Machine-learning estimates, not calculations

estimated hybrid DFT (HSE06) run on HfO2 (space group Pca21), Cu on Hf's site next to interstitial O finished: binding energy (positive if they attract) (Cu_Hf(-1) + O_i(0) → Cu_Hf–O_i(-1)) = 1.21 eV
ML-hybrid DFT (HSE06) run on β-Ga2O3, Ga_{i}-Ga_{i} complex finished: binding energy (positive if they attract) (Fermi level at the host's own trapped hole's level) = -2.08 eV